Ba2CaCu2 (R-3m) by ML-r2SCAN+rVV10 → ε2^inter(2 eV) 8.2
Ni8Pb2Sb (C2/m) by ML-r2SCAN → ε2^inter(2 eV) 15.5
La2Pt4In5 (Fmmm) by ML-r2SCAN → ε2^inter(2 eV) 16.3
Ba9Zn12Ga10Fe16 (Fmmm) by ML-r2SCAN → ε2^inter(2 eV) 17.4